Estimates, from a fitted model

# ML-estimated lattice constant c [Å]; ML-estimated atomic volume [Å³/atom]; ML-estimated formation enthalpy [eV/atom]
P63/mmc RbS2Ta = 15.98 20.6 -1.33
P63/mmc ErFe2O9Sr3 = 11.98 12.93 -2.66
P4/nmm FGdSb = 9.07 21.6 -2.51
I4/mmm Ag2EuIn2 = 10.77 24.4 -0.35
I-42d CdSb2Sn = 12.79 33.9 -0.05
P4/mnc Na5In3Br14 = 14.85 31.1 -1.38
R-3m Ni3Ga6Au = 11.20 14.70 -0.37
P6/mmm LuMn6Ga0.55Ge5.45 = 8.48 14.72 -0.30
P63/mmc Co2SbSe2 = 9.94 17.51 -0.35
I-42d SSb2Zn4 = 12.88 22.7 -0.29
P42/m CoSb1.6Bi0.4O4 = 6.39 15.15 -1.40
P63/mmc CCr2Ga2 = 14.23 12.44 -0.18
P63/mcm Bi3HSm5 = 6.09 26.6 -0.97
P-62m Y6CdSb2 = 4.883 28.1 -0.74
P4/mmm Co12Ag3Ge = 6.83 12.43 0.09
R3m AsCdInS = 21.38 26.4 -0.51